Calculated results with some random noise added

According to approximate HSE06, La at a site normally held by Zr immediately neighbouring a single La atom replacing Zr in HfZrO4 (Pc) (an ordered alloy) (remark: La_Zr–La_Zr(0) has rearranged away from the named sites; the host may rearrange around La_Zr–La_Zr(0)) has a binding energy for all-neutral constituents of 0.98 eV. According to approximate HSE06, the Ti_Si-V_Si complex in β-Si3N4 (P63/m) (remark: the host may rearrange around Ti_Si–v_Si(-2); Ti_Si–v_Si can rearrange into a lower defect; v_Si can rearrange into a lower defect) has a charge-conserving binding energy for Ti_Si(0) + v_Si(-2) → Ti_Si–v_Si(-2) of 0.61 eV. According to approximate HSE06, a complex of a single Ca atom replacing Ga and C on the N sublattice at nearest-neighbour separation in wurtzite GaN has a binding energy for E_F pinned at the conduction band's bottom of -1.5 eV. At the approximate HSE06 level, Be on Ga's site next to Cl on O's site in β-Ga2O3 shows a +2/+1 thermodynamic level below the CBM of 4.11 eV. At the approximate HSE06 level, a nearest-neighbor pair of a vacant nitrogen site and a F_O substitution in Si2N2O (Cmc21) (remark: F_O–v_N can rearrange into a lower defect) shows an energy of the -1/-2 transition below the conduction band bottom of 1.69 eV. According to approximate HSE06, lithium in place of one magnesium atom paired with a sodium atom occupying a magnesium site in rock-salt MgO has a transition level above valence band (0/-1) of 0.55 eV. At the approximate HSE06 level, Be at a site normally held by C directly beside Ge substituting for C in diamond shows a -1/-2 ionization level above the VBM of 4.32 eV. According to approximate HSE06, silicon on the aluminum site next to a vacant aluminum site in theta-Al2O3 (C2/m) (remark: v_Al(-3) may not be converged) has a binding energy (positive if they attract) (Si_Al(+1) + v_Al(-3) → Si_Al–v_Al(-2)) of 1.31 eV. At the approximate HSE06 level, Cl at a C site paired with an extra, interstitial H atom in 4H-SiC shows a binding energy (positive if they attract) (Cl_C(+2) + H_i(-1) → Cl_C–H_i(+1)) of 1.93 eV. According to approximate HSE06, a single P atom replacing Si and the Ga-on-Si substitution side by side in α-quartz SiO2 (P3221) has a neutral-state association energy of 6.24 eV. At the approximate r2SCAN level, diffusing W interstitials, q = +6 in Sc2O3 (bixbyite) (remark: r2SCAN's barrier changed by -1.05 eV from the smaller supercell to the larger, so it may not be converged in the cell's size; In r2SCAN a form with the displaced host atom further from the guest, or the host further rearranged, lies up to 1.3 eV below the lowest compact form) shows a kinetic barrier to long-range diffusion (in all three dimensions) of 2.52 eV. At the approximate HSE06 level, N on O's site next to Ta on Hf's site in polar orthorhombic HfO2 (Pca21) (remark: some electrons of N_O–Ta_Hf(-8) may be the host's own; N_O–Ta_Hf(-8) may not be converged; some electrons of Ta_Hf(-5) may be the host's own; Ta_Hf(-5) may not be converged) shows a pair binding energy at total charge -8 of -0.69 eV. According to approximate HSE06, substitutional Al on the Si sublattice next to As on the Si site in diamond cubic Si (Fd-3m) has a binding energy (positive if they attract) (Al_Si(-1) + As_Si(+1) → Al_Si–As_Si(0)) of 0.59 eV. According to approximate r2SCAN, Co-site Zn with an adjacent Co vacancy in fluorite-type CoSi2 has a migration barrier (in all three dimensions) of 3.11 eV. According to approximate r2SCAN, Au migration by the interstitial mechanism in La2O3 (P-3m1) (hexagonal, charge +1) has a migration energy (within the (0 0 1) plane) of 0.17 eV. According to approximate HSE06, a complex of the N vacancy and the Ge_Al substitutional defect at nearest-neighbour separation in wurtzite AlN (remark: Ge_Al–v_N(+4) may not be converged; at or just beyond a band edge in HSE06) has a ε(+4/+3) measured down from the conduction band edge of 6.2 eV. At the approximate HSE06 level, fluorine on the oxygen site next to interstitial fluorine in crystalline InGaZnO4, with Ga and Zn ordered in rows shows a (+2/+1) level measured from the valence band maximum of 0.27 eV. At the approximate r2SCAN level, the interstitial Ru atom carrying total charge +1 in ZrSiO4 (I41/amd) (zircon-type, unpaired electrons: 1) (remark: If the spin changes on the way, to 3 unpaired electrons, the barrier in r2SCAN could be as low as 1.00 eV; If the spin changes on the way, to 3 unpaired electrons, the barrier in HSE06 could be as low as 1.02 eV) shows a diffusion barrier (at least along [0 0 1]) of 1.29 eV. At the approximate r2SCAN level, Ge_Al + V_Al complex in Al (Fm-3m) (fcc) shows an activation energy for migration (in all three dimensions) of 0.88 eV. At the approximate r2SCAN level, Mg_Cu bound to a nearest-neighbour Cu vacancy in fcc Cu shows a long-range migration barrier (in all three dimensions) of 0.86 eV. At the approximate HSE06 level, a complex of Si occupying one Zr site and Ge at a site normally held by Zr at nearest-neighbour separation in monoclinic ZrO2 shows a binding energy (positive if they attract) (Ge_Zr(0) + Si_Zr(0) → Ge_Zr–Si_Zr(0)) of 0.19 eV. According to approximate HSE06, a complex of B substituting for Ge and B on the Ge site in SiGe, ordered as zinc blende (the real alloy is random) has a binding energy at E_F = the valence band's top of -0.55 eV. At the approximate HSE06 level, substitutional In on the Sn site directly beside substitutional F on the O site in alpha-SnO (P4/nmm) shows a binding energy for all-neutral constituents of 0.84 eV. According to approximate HSE06, N in place of one B atom in bulk hexagonal BN has a +1/0 charge-state transition energy above the VBM of 2.55 eV.